LaIr2Ge2 in I4/mmm was studied in ML-r2SCAN, where its phonon free energy Fph(100 K) equals 23 meV per atom.
Within ML-r²SCAN+rVV10 and r²SCAN, rhombohedral SnAs2S6 in R3 is found to have a wavenumber of the most intense infrared band of 342 cm-1.
monoclinic BaLaGaO4 in P2_1/c was studied in ML-r2SCAN, where its estimated minimum vertical gap between the valence and conduction bands equals 4.6 eV.
tetragonal BaCaMo2O8 in I-4m2 was studied in ML-r2SCAN, where its electron Fröhlich coupling constant equals 4.